Predictions of a model fitted to DFT (not calculations)

Calculations on Ba2SbTe2Au(001) surface (P4mm) with ML-r2SCAN+rVV10 yield a workfunction of 4.33 eV.